Estimated by a model fitted to DFT

{"compound": "t-ZrO2(001)/hexagonal InN(10-10) interface", "method": "ML-predicted r²SCAN+rVV10", "interface separation energy [J/m^2]": 1.28}
{"compound": "FeSi-type PdGa(100)/cubic ScPt3(100) interface", "method": "ML-predicted r²SCAN+rVV10", "interface separation energy [J/m^2]": 3.32}
{"compound": "orthorhombic Cu3Sn(100)/hexagonal WC(10-10) interface", "method": "ML-predicted r²SCAN+rVV10", "interface separation energy [J/m^2]": 2.94}
{"compound": "cubic SrTl(100)/cubic SrZrO3(110) interface", "method": "ML-predicted r²SCAN+rVV10", "remark": "this method failed a lab check: work of separation", "interface separation energy [J/m^2]": 1.01}
{"compound": "orthorhombic NiGe(001)/TiSi2(021) (Cmcm) interface", "method": "ML-predicted r²SCAN+rVV10", "interface separation energy [J/m^2]": 2.7}
{"compound": "P63/mmc Co(0001) on P6222 NbSi2(10-10)", "method": "ML-predicted r²SCAN+rVV10", "interface separation energy [J/m^2]": 4.11}
{"compound": "delafossite PtCoO2(01-12)/hexagonal MnAs(10-10) interface", "method": "ML-predicted r²SCAN+rVV10", "interface separation energy [J/m^2]": 1.49}
{"compound": "trigonal GaAsO4(01-12)/tetragonal NiSi3P4(102) interface", "method": "ML-predicted r²SCAN+rVV10", "interface separation energy [J/m^2]": 1}
{"compound": "Pnma NiSi(111) on P-6m2 TaN(10-11)", "method": "ML-predicted r²SCAN+rVV10", "interface separation energy [J/m^2]": 3.96}
{"compound": "Fm-3m InTe(111) on Pnma ZrPtGe(001)", "method": "ML-predicted r²SCAN+rVV10", "interface separation energy [J/m^2]": 1.79}
{"compound": "olivine-type BeAl2O4(100)/tetragonal BaSrTi2O6(110) [perovskite (100)] interface", "method": "ML-predicted r²SCAN+rVV10", "interface separation energy [J/m^2]": 1.99}
{"compound": "cubic ScB12(110)/cubic CoSi2(110) interface", "method": "ML-predicted r²SCAN+rVV10", "interface separation energy [J/m^2]": 4.02}